Crystal; Theory; Remark; W_sep [J/m2]
tungsten(110) on a molybdenum diboride (01−12) substrate; ML-r2SCAN+rVV10; this method failed a lab check; 4.64
sodium(110) on a sodium fluoride (110) substrate; ML-r2SCAN+rVV10; this method failed a lab check; 0.43
titanium aluminide (101) on a potassium chloride (001) substrate; ML-r2SCAN+rVV10; this method failed a lab check; 0.35
iridium(111) on a sodium chloride (110) substrate; ML-r2SCAN+rVV10; this method failed a lab check; 0.59
scandium(0001) on a beryllium oxide (11−20) substrate; ML-r2SCAN+rVV10; this method failed a lab check; 1.27
bismuth(0001) on a lanthanum oxybromide (001) substrate; ML-r2SCAN+rVV10; this method failed a lab check; 0.22
CoAl(110) on MoB(112) (α-MoB structure); ML-r2SCAN+rVV10; this method failed a lab check; 4.03
CuAu(101) on a C-ended tungsten carbide (0001) substrate; ML-r2SCAN+rVV10; this method failed a lab check; 3.34